formula & space group & case & method & remark & result \\
\hline
Si3As & P-3m1, No. 164 & - & ML-r²SCAN+rVV10 & - & hole mass 0.37 m_e \\
Tb2Ge6GaAl9 & P6/mmm & - & ML-DFT (r2SCAN) & - & phonon-limited resistivity at 300 K 21.5 μΩ cm \\
non-crystalline Zr0.74Ti0.26ON0.667 & - & - & ML-DFT (r2SCAN) & a learned potential made the glass & static dielectric constant 30.1 \\
Li4P2O7 & P-1, No. 2 & - & ML-DFT (r2SCAN) & - & static dielectric constant 5.16 \\
Ti3Sr2O8 & C2/m, No. 12 & - & ML-G0W0 with spin-orbit coupling & - & estimated band gap 4.83 eV \\
NbCuAl & Amm2 & Nb and Cu on each other's sites, charge: 0 & ML-DFT (r2SCAN) & - & energy to exchange two nearby atoms 1.85 eV \\
MoNb2O6 & Pna2_1, No. 33 & - & ML-DFT (r2SCAN) & - & hole mass 3.07 m_e \\
PuLa3O8 & Cmcm, No. 63 & - & ML-r²SCAN+U & without LO-TO splitting & highest zone-center phonon 717 cm⁻¹ \\
LaGa0.75Sc0.25O3/CaZrO3 heterojunction grown on KNbO3(001) & - & - & an ML model of a dielectric-dependent hybrid + spin-orbit coupling & this method failed a lab check & electron barrier from the first layer into the second -0.63 eV \\
In11PtLa & C2/m, No. 12 & - & ML-DFT (r2SCAN) & - & phonon-limited resistivity at 300 K 37.7 μΩ cm \\
La3V6Si8Ni2 & P3m1, No. 156 & - & ML-DFT (r2SCAN) & without LO-TO splitting & highest zone-center phonon 434 cm⁻¹ \\
amorphous Hf67Ca33 oxynitride with 29% N & - & - & ML-DFT (r2SCAN) & a learned potential made the glass & static dielectric constant 18.7 \\